Surrogate-model predictions

When the Cu_i–Hf_i center in baddeleyite-type hafnia is calculated with ML-hybrid DFT (HSE06), the binding energy ((Cu_i-Hf_i)^1+ from Cu_i^1+ + Hf_i^0, energy cost of separating the pair) is 1.24 eV.